Estimates for ideal, clean interfaces

| Crystal | Theory | Remark | Result |
|---|---|---|---|
| tetragonal YSi2(103)/antifluorite Ir2P(100) | surrogate r2SCAN+rVV10 | - | work per unit area to separate the interface into two free surfaces 5.6 J m⁻² |
| I4/mcm Zr2Si(001) on Fm-3m CaF2(111) | surrogate r2SCAN+rVV10 | this method failed a lab check: work of separation | work per unit area to separate the interface into two free surfaces 0.8 J m⁻² |
| hexagonal MoSe2(0001)/marcasite-type OsSb2(110) | surrogate r2SCAN+rVV10 | - | work per unit area to separate the interface into two free surfaces 0.3 J m⁻² |
| L10 MnPt(110)/orthorhombic HfTe5(010) | surrogate r2SCAN+rVV10 | - | work per unit area to separate the interface into two free surfaces 1.1 J m⁻² |
| D0a TaNi3(010)/fcc Pt(110) | surrogate r2SCAN+rVV10 | - | work per unit area to separate the interface into two free surfaces 5.3 J m⁻² |
| CsCl-type TbZn(100)/hexagonal Ti5Si3(10-10) | surrogate r2SCAN+rVV10 | - | work per unit area to separate the interface into two free surfaces 3.3 J m⁻² |
| monoclinic Ca3V2O8(11-2)/orthorhombic InGaN2(110) [wurtzite (10-10)] | surrogate r2SCAN+rVV10 | - | work per unit area to separate the interface into two free surfaces 1.1 J m⁻² |
| Cu3Au(111)/Si-terminated La2SiO5(010) interface | surrogate r2SCAN+rVV10 | this method failed a lab check: a work of adhesion's change between two substrates | reversible work per unit area to separate the interface into two free surfaces 0.8 J m⁻² |
| I41/amd Sn(101) on P63mc ZnS(0001)A | surrogate r2SCAN+rVV10 | this method failed a lab check: work of separation | work per unit area to separate the interface into two free surfaces 0.9 J m⁻² |
| PbFCl-type BaHCl(001)/rhombohedral Ca2AsI(10-14) | surrogate r2SCAN+rVV10 | - | work per unit area to separate the interface into two free surfaces 0.8 J m⁻² |
| hexagonal Nb4AlC3(0001)/orthorhombic ZrTe5(010) | surrogate r2SCAN+rVV10 | - | work per unit area to separate the interface into two free surfaces 2.1 J m⁻² |
| tetragonal YB4(001)/cubic CoGa(110) | surrogate r2SCAN+rVV10 | - | work per unit area to separate the interface into two free surfaces 2.6 J m⁻² |
| tetragonal Nb4O5(201)/hexagonal NiSb(0001) | surrogate r2SCAN+rVV10 | - | work per unit area to separate the interface into two free surfaces 2.4 J m⁻² |
| A15 Nb3Au(111)/trigonal HfSe2(0001) | surrogate r2SCAN+rVV10 | this method failed a lab check: work of separation | work per unit area to separate the interface into two free surfaces 1.7 J m⁻² |
| cubic Cu3Au(100)/marcasite-type NiSb2(010) | surrogate r2SCAN+rVV10 | - | work per unit area to separate the interface into two free surfaces 2 J m⁻² |
| hexagonal PtSb(10-10)/α-GaGeTe(0001) | surrogate r2SCAN+rVV10 | this method failed a lab check: work of separation | work per unit area to separate the interface into two free surfaces 0.2 J m⁻² |
| C49 ZrSi2(001)/cubic ScS(100) | surrogate r2SCAN+rVV10 | - | work per unit area to separate the interface into two free surfaces 1.7 J m⁻² |
| Y(0001)/NbC(110) interface | surrogate r2SCAN+rVV10 | this method has passed no lab check, and failed one on pairs that react | reversible work per unit area to separate the interface into two free surfaces 4.3 J m⁻² |
| Fd-3m TiW(111) [bcc (111)] on P63mc Ru7B3(0001) | surrogate r2SCAN+rVV10 | - | work per unit area to separate the interface into two free surfaces 6.3 J m⁻² |
| rock-salt TbTe(100)/orthorhombic YGe3(010) | surrogate r2SCAN+rVV10 | - | work per unit area to separate the interface into two free surfaces 1.5 J m⁻² |
| tetragonal Mo2B(101)/trigonal La2O3(01-11) | surrogate r2SCAN+rVV10 | this method failed a lab check: work of separation | work per unit area to separate the interface into two free surfaces 1.9 J m⁻² |
| trigonal HfTe2(0001)/hexagonal Tc(0001) | surrogate r2SCAN+rVV10 | - | work per unit area to separate the interface into two free surfaces 1.4 J m⁻² |
| hexagonal SrP(10-10)/orthorhombic BaH2(100) | surrogate r2SCAN+rVV10 | - | work per unit area to separate the interface into two free surfaces 1.1 J m⁻² |
| Ir(111)/Hf-terminated SrHfO3(101) interface | surrogate r2SCAN+rVV10 | this method failed a lab check: a work of adhesion's change between two substrates | reversible work per unit area to separate the interface into two free surfaces 1.6 J m⁻² |